Surrogate-model predictions

P63/mmc Ta3AlC2(0001) on Fm-3m PtSn2(110) by ML-predicted r²SCAN+rVV10 => work of separation 3.1 J/m²
NaInSe2 (10-11) on trigonal Pr2O3 (01-11) by ML-predicted r²SCAN+rVV10 => work of separation 0.9 J/m²
Zr2Si (101) on TiSb2 (101) by ML-predicted r²SCAN+rVV10 => work of separation 3.2 J/m²
P6/mmm ScB2(11-20) on I4/mmm SrO2(001) by ML-predicted r²SCAN+rVV10 (remark: this method failed a lab check: work of separation) => work of separation 5.4 J/m²
LiF (100) on YNiBi (100) by ML-predicted r²SCAN+rVV10 => work of separation 0.5 J/m²
Zr(0001) on CaF2(111) (fluorite structure) by ML-predicted r²SCAN+rVV10 (remark: this method failed a lab check: a work of adhesion's change between two substrates) => work of separation 0.8 J/m²
AuSn4 (110) on Ge (110) by ML-predicted r²SCAN+rVV10 (remark: this method failed a lab check: work of separation) => work of separation 1.4 J/m²
Sr2ZnN2 (001) on CaS (100) by ML-predicted r²SCAN+rVV10 => work of separation 1.5 J/m²
AuZn (111) on Au (111) by ML-predicted r²SCAN+rVV10 => work of separation 2.2 J/m²
FeB (210) on Sr2Nb5O9 (001) by ML-predicted r²SCAN+rVV10 => work of separation 1.7 J/m²
P6/mmm TaB2(10-11) on Pnma HfSi(110) by ML-predicted r²SCAN+rVV10 => work of separation 2.7 J/m²
Fm-3m Co(110) on Pmmn RuB2(110) by ML-predicted r²SCAN+rVV10 => work of separation 3.9 J/m²
Cu (111) on ZnWO4 (110) by ML-predicted r²SCAN+rVV10 (remark: this method failed a lab check: work of separation) => work of separation 1.1 J/m²
Na (110)/CaO (001) interface by ML-predicted r²SCAN+rVV10 (remark: this method failed a lab check: a work of adhesion's change between two substrates) => work of separation 0.3 J/m²
Nb3Au (110) on TaB (001) by ML-predicted r²SCAN+rVV10 => work of separation 5 J/m²
Fm-3m Au(110) on R-3m PtCoO2(01-12) by ML-predicted r²SCAN+rVV10 => work of separation 1.7 J/m²
WSi2 (110) on Pd (110) by ML-predicted r²SCAN+rVV10 => work of separation 4.4 J/m²
V2C (110) on TaRu (101) by ML-predicted r²SCAN+rVV10 => work of separation 4.5 J/m²
MoSi2 (001) on K2S3 (110) by ML-predicted r²SCAN+rVV10 (remark: this method failed a lab check: work of separation) => work of separation 0.6 J/m²
Ni3Sn4 (100) on LiF (100) by ML-predicted r²SCAN+rVV10 (remark: this method failed a lab check: work of separation) => work of separation 0.5 J/m²
TiNb3O6 (10-11) on PbSe (110) by ML-predicted r²SCAN+rVV10 => work of separation 0.9 J/m²
Ti2Se (110) on HfTe2 (0001) by ML-predicted r²SCAN+rVV10 => work of separation 1.5 J/m²
Ce (001)/layered boron nitride-type BN (0001) interface by ML-predicted r²SCAN+rVV10 (remark: this method failed its lab check) => work of separation 0.3 J/m²
KPrTe2 (0001) on rhombohedral InSe (0001) by ML-predicted r²SCAN+rVV10 => work of separation 0.2 J/m²
CdP2 (010) on SrCO3 (101) by ML-predicted r²SCAN+rVV10 => work of separation 0.6 J/m²
Zr3Ge (100) on LaRh2 (110) by ML-predicted r²SCAN+rVV10 => work of separation 3.9 J/m²
NbIr3 (110) on Li2AgSb (110) by ML-predicted r²SCAN+rVV10 (remark: this method failed a lab check: work of separation) => work of separation 3.2 J/m²
TaB (001) on LaBi (100) by ML-predicted r²SCAN+rVV10 => work of separation 1.7 J/m²
Ta (110)/LaPO4 (010) interface by ML-predicted r²SCAN+rVV10 (remark: this method failed a lab check: a work of adhesion's change between two substrates) => work of separation 0.9 J/m²
Rh (111) on InGaP2 (100) [zincblende (110)] by ML-predicted r²SCAN+rVV10 (remark: this method failed a lab check: work of separation) => work of separation 3.1 J/m²
Sr2Nb5O9 (001) on Hf3AlN (021) by ML-predicted r²SCAN+rVV10 => work of separation 2.4 J/m²
AgMg (110)/CeO2 (111) interface by ML-predicted r²SCAN+rVV10 (remark: this method failed a lab check: a work of adhesion's change between two substrates) => work of separation 1.5 J/m²